Estimates for ideal, clean interfaces

{"compound": "CaS(100) [Fm-3m]/FeP2(010) [Pnnm] stack", "method": "ML-estimated r2SCAN+rVV10", "W_sep [J/m2]": 0.47}
{"compound": "HfRu(100) [Pm-3m]/SrAs(10-10) [P-62m] stack", "method": "ML-estimated r2SCAN+rVV10", "remark": "this method failed a lab check: work of separation", "W_sep [J/m2]": 2.44}
{"compound": "Sn(100) [I4_1/amd]/SnSe(010) [Cmcm] stack", "method": "ML-estimated r2SCAN+rVV10", "remark": "this method failed a lab check: work of separation", "W_sep [J/m2]": 0.53}
{"compound": "HfH2(101) [I4/mmm]/ZnAl2Te4(100) [I-4] stack", "method": "ML-estimated r2SCAN+rVV10", "remark": "this method failed a lab check: work of separation", "W_sep [J/m2]": 0.63}
{"compound": "Y2Si2O7(110) [C2/m]/HfO2(111) [P2_1/c] stack", "method": "ML-estimated r2SCAN+rVV10", "W_sep [J/m2]": 1.57}
{"compound": "Li(110) [Im-3m]/Sr2B2O5(001) [P2_1/c] stack", "method": "ML-estimated r2SCAN+rVV10", "remark": "this method failed a lab check: work of separation", "W_sep [J/m2]": 0.72}
{"compound": "TaSb2(001) [C2/m]/TiH2(101) [I4/mmm] stack", "method": "ML-estimated r2SCAN+rVV10", "W_sep [J/m2]": 2.35}
{"compound": "Co(100) [Fm-3m]/Cr5B3(112) [I4/mcm] stack", "method": "ML-estimated r2SCAN+rVV10", "W_sep [J/m2]": 4.67}